Calculated results with some random noise added

HfO4Zr (Pc, no. 7), Ga_Hf–La_Hf, an ordered alloy by approximate HSE06 (remark: the host may rearrange around Ga_Hf–La_Hf(0)) → binding energy of the complex (energy cost of separating the pair) for Ga_Hf[0] + La_Hf[0] -> (Ga_Hf-La_Hf)[0] 1.52 eV
wurtzite AlN, S_N–Ti_Al by approximate HSE06 → binding energy of the complex (energy cost of separating the pair) for S_N[+] + Ti_Al[0] -> (S_N-Ti_Al)[+] 0.8 eV
wurtzite GaN (P6_3mc, no. 186), Ca_Ga–Mn_Ga by approximate HSE06 → binding energy of the complex (energy cost of separating the pair) for Fermi level at the conduction band minimum -0.22 eV
hexagonal La2O3 (P-3m1, no. 164), F_O–Sr_La by approximate HSE06 → transition level ε(0/+) measured from the VBM 0.2 eV
monoclinic HfO2 (P21/c), La on Hf's site next to S on O's site by approximate HSE06 (remark: the host may rearrange around La_Hf–S_O(+7); La_Hf–S_O(+7) may not be converged; La_Hf–S_O(+5) may not be converged; the host may rearrange around La_Hf–S_O(+5); a level of La_Hf–S_O may be missing) → transition level ε(5+/7+) measured from the VBM 0.02 eV
4H-CSi, F_C–F_i by approximate HSE06 → binding energy of the complex (energy cost of separating the pair) for F_C[2+] + F_i[−] -> (F_C-F_i)[+] 4.11 eV
diamond cubic Si (Fd-3m), N on Si's site next to Zn on Si's site by approximate HSE06 (remark: at or just beyond a band edge in HSE06) → transition level ε(0/+) measured down from the CBM 1.6 eV
Ge-I, Ga_Ge–Ga_Ge by approximate HSE06 → binding energy of the complex (energy cost of separating the pair) for Ga_Ge[−] + Ga_Ge[−] -> (Ga_Ge-Ga_Ge)[2−] -0.46 eV
rhombohedral AlLaO3 (R-3c, no. 167), N_O–V_La by approximate HSE06 → transition level ε(2+/3+) measured from the VBM 0.02 eV
N2OSi2 (Cmc2_1, no. 36), V_O–V_Si by approximate HSE06 → transition level ε(2−/−) measured from the VBM 2.81 eV
wurtzite BeO (P6_3mc, no. 186), F_O–V_O by approximate HSE06 → transition level ε(0/+) measured from the VBM 7.33 eV
β-Ga2O3 (C2/m, no. 12), diffusion of interstitial vanadium, charge state +3, unpaired electrons: 2 by approximate r2SCAN (remark: In r2SCAN a form with the displaced host atom further from the guest, or the host further rearranged, lies up to 0.2 eV below the lowest compact form) → energy barrier for migration along [0 0 1] 0.58 eV